Surrogate-model predictions

At the ML-predicted r2SCAN+rVV10 level, the Im-3m Ir3Ge7(100)/P6/mmm TaB2(10-12) interface shows an interfacial work of separation of 3.2 J/m^2. At the ML-predicted r2SCAN+rVV10 level, Pm-3m ScRh3(100) on R-3m B6O(10-11) (remark: this method failed a lab check: work of separation) shows an interfacial work of separation of 4.1 J/m^2. According to ML-predicted r2SCAN+rVV10, Pnnm Zr2Se(100) on F-43m BeSe(110) (remark: this method failed a lab check: work of separation) has an interfacial work of separation of 1.1 J/m^2. According to ML-predicted r2SCAN+rVV10, the P4/nmm Ta2Se(001)/P21/c TaON(111) interface (remark: this method failed a lab check: work of separation) has an interfacial work of separation of 0.4 J/m^2. At the ML-predicted r2SCAN+rVV10 level, the P4/mmm BaNb4O6(001)/I-43d Cu15Si4(100) interface shows an interfacial work of separation of 1.4 J/m^2. At the ML-predicted r2SCAN+rVV10 level, the Fm-3m NbN(100)/Fm-3m PbS(100) interface (remark: this method failed a lab check: work of separation) shows an interfacial work of separation of 1.2 J/m^2. According to ML-predicted r2SCAN+rVV10, the Cmcm Fe3Al2Si4(010)/P21/m MoTe2(001) interface has an interfacial work of separation of 0.9 J/m^2. At the ML-predicted r2SCAN+rVV10 level, Fm-3m KCl(100) on Pm-3m KHgF3(100) shows an interfacial work of separation of 0.9 J/m^2. According to ML-predicted r2SCAN+rVV10, the I4/mmm Pt2Si(101)/I41/a SrWO4(112) interface (remark: this method failed a lab check: work of separation) has an interfacial work of separation of 0.7 J/m^2. At the ML-predicted r2SCAN+rVV10 level, Cmcm NiB(010) on I-42d AgAlSe2(101) (remark: this method failed a lab check: work of separation) shows an interfacial work of separation of 1.3 J/m^2. According to ML-predicted r2SCAN+rVV10, the Cmcm Nb2B3(010)/P-3m1 MgCl2(0001) interface (remark: this method failed a lab check: work of separation) has an interfacial work of separation of 0.4 J/m^2. According to ML-predicted r2SCAN+rVV10, the Fm-3m HoN(100)/I4/mmm Na2HgO2(110) interface has an interfacial work of separation of 0.8 J/m^2. At the ML-predicted r2SCAN+rVV10 level, the Cmcm Pd3S(001)/I4/mcm Ir3Si(101) interface shows an interfacial work of separation of 2.7 J/m^2. According to ML-predicted r2SCAN+rVV10, Mo-terminated Mo3Si(110) with an Al(111) overlayer (remark: this method has passed no lab check, and failed one on pairs that react) has an interfacial work of separation of 4.2 J/m^2. At the ML-predicted r2SCAN+rVV10 level, the Fm-3m Al(111)/F-43m BN(110) interface (remark: this method failed a lab check: work of separation) shows an interfacial work of separation of 1.2 J/m^2. According to ML-predicted r2SCAN+rVV10, Pm-3m ScPd3(100) on Pm-3m ZrRh3(111) has an interfacial work of separation of 3.9 J/m^2. At the ML-predicted r2SCAN+rVV10 level, the Pnma Fe3C(010)/P-3m1 Ta2C(10-10) interface shows an interfacial work of separation of 5.6 J/m^2. According to ML-predicted r2SCAN+rVV10, the Fd-3m SrPd2(111)/Fm-3m Al(111) interface has an interfacial work of separation of 2.5 J/m^2. According to ML-predicted r2SCAN+rVV10, Pm-3m LuMg(110) on I4/mmm Ba2ZnN2(110) (remark: this method failed a lab check: work of separation) has an interfacial work of separation of 2.1 J/m^2. According to ML-predicted r2SCAN+rVV10, the Pnma Pd3B(001)/Pnma YFeO3(100) interface (remark: this method failed a lab check: work of separation) has an interfacial work of separation of 2.2 J/m^2. According to ML-predicted r2SCAN+rVV10, the R-3m Ti5Al2C3(0001)/Pm-3m ThTe(110) interface has an interfacial work of separation of 2.6 J/m^2. According to ML-predicted r2SCAN+rVV10, Fm-3m HfN(100) on Im-3m Na(110) has an interfacial work of separation of 0.6 J/m^2. According to ML-predicted r2SCAN+rVV10, Pmc21 AlGaN2(100) [wurtzite (11-20)] on Pbca HfO2(011) has an interfacial work of separation of 2.1 J/m^2. At the ML-predicted r2SCAN+rVV10 level, the P4/mbm Hf3Si2(110)/Pnma Ca2Sn(100) interface (remark: this method failed a lab check: work of separation) shows an interfacial work of separation of 1.8 J/m^2. At the ML-predicted r2SCAN+rVV10 level, the Fm-3m PaAs(100)/Pm-3m ScPd3(100) interface shows an interfacial work of separation of 3.3 J/m^2. At the ML-predicted r2SCAN+rVV10 level, the I4/mmm NbPd3(001)/Pnnm CuSe2(010) interface shows an interfacial work of separation of 3 J/m^2. At the ML-predicted r2SCAN+rVV10 level, the I4/mmm Pt2Si(101)/P-6m2 ZrTe(10-11) interface shows an interfacial work of separation of 2.9 J/m^2. According to ML-predicted r2SCAN+rVV10, P63/mmc Ti(0001) on P4/mmm TaRu(101) has an interfacial work of separation of 4.7 J/m^2. According to ML-predicted r2SCAN+rVV10, Pm-3m FeRh(110) on Fm-3m Mg2Si(110) (remark: this method failed a lab check: work of separation) has an interfacial work of separation of 2.5 J/m^2. At the ML-predicted r2SCAN+rVV10 level, the R3m InSe(0001)/Fm-3m Rb2SnCl6(110) interface shows an interfacial work of separation of 0.2 J/m^2. At the ML-predicted r2SCAN+rVV10 level, the Fm-3m YB12(100)/Fm-3m ScSe(100) interface shows an interfacial work of separation of 2.1 J/m^2. At the ML-predicted r2SCAN+rVV10 level, Fm-3m Co2FeAl(110) on Fdd2 Au2O3(110) (remark: this method failed a lab check: work of separation) shows an interfacial work of separation of 4.2 J/m^2.